Compound	Space group	Functional	CBM effective mass [m_0]
CuZn2GaSe4	I-42m	ML-HSE06+SOC	0.13
Li2TeO4 (lithium tellurate)	Pbcn	ML-r²SCAN	0.6
VCrCuF8	P21/c	ML-r2SCAN+U	8
Ga2SrTe4	Cccm	ML-r2SCAN+rVV10	0.24
BNaO4Si	I-4	ML-r2SCAN+rVV10	0.5
C16H22Rh2O14P4	P-1	ML-r2SCAN+rVV10	6
CuGa5InO10	C2/m	ML-r²SCAN	6
GaO8Se2Tl	C2/m	ML-r²SCAN	0.6
Ge2O12Rb2TaZr3	P21	ML-r²SCAN	4
Ho6KNpO15Ta	Cmc21	ML-r²SCAN	24
C14H15FeNO2	P21	ML-r2SCAN+rVV10	9
Br4CsPu	P21/c	ML-r2SCAN+rVV10	21